{"compound": "SrGeAs3P4", "space_group": "Pmma", "method": "ML-r²SCAN", "modulus of rigidity [GPa]": 21}
{"compound": "Cr3Nb3O", "space_group": "Fd-3m", "method": "ML-r²SCAN", "modulus of rigidity [GPa]": 107}
{"compound": "FeV3La2CaO12", "space_group": "P-4m2", "method": "ML-r²SCAN+U", "modulus of rigidity [GPa]": 83}
{"compound": "GaAg3Sc3Ge2", "space_group": "P-62m", "method": "ML-r²SCAN", "modulus of rigidity [GPa]": 54}
{"compound": "Sn2In3AlPo2", "space_group": "C2", "method": "ML-r²SCAN+rVV10", "modulus of rigidity [GPa]": 17}
{"compound": "Ta2Ca2O7", "space_group": "P21", "method": "ML-r²SCAN", "modulus of rigidity [GPa]": 78}
{"compound": "InLa2SiO6", "space_group": "P212121", "method": "ML-r²SCAN+rVV10", "modulus of rigidity [GPa]": 45}
{"compound": "Ga2Cu2Ag4Sb3Pt18", "space_group": "R3", "method": "ML-r²SCAN", "modulus of rigidity [GPa]": 49}
{"compound": "Mg2YPN4", "space_group": "Cc", "method": "ML-r²SCAN", "modulus of rigidity [GPa]": 75}
{"compound": "CoMo4Zr9", "space_group": "P63/mmc", "method": "ML-r²SCAN", "modulus of rigidity [GPa]": 39}
{"compound": "Ca2Ti6S", "space_group": "P-62m", "method": "ML-r²SCAN", "modulus of rigidity [GPa]": 37}
{"compound": "TiBe3O4", "space_group": "P4/mmm", "method": "ML-r²SCAN", "modulus of rigidity [GPa]": 150}